Predictions of a model fitted to DFT for materials that may not exist (not calculations).

We ran ML-DFT (r2SCAN) on Zn2Si3O8 (space group P4332, no. 212) and found that its predicted derivative of the band gap with respect to ln V is -7.26 eV.

We ran ML-r2SCAN+rVV10 and r2SCAN on CdDyCsS3 (space group Cmcm, no. 63) and found that its polaronic binding energy of a hole is 82 meV.

We ran ML-DFT (r2SCAN) on Ni5Pt6Si (space group Cmmm, no. 65) and found that its elastic stiffness constant C11 is 340 GPa.

We ran ML-DFT (r2SCAN) on CsPt2In (space group C2/c) and found that its ε2 at 2 eV excluding the intraband (Drude) term is 11.7.